Values estimated by a neural network for real and hypothetical materials.

Task: estimate the ML-r²SCAN result for Ba$_{2}$TeS$_{5}$ (Cm).
Answer: r2SCAN gap without the coupling 1.01 eV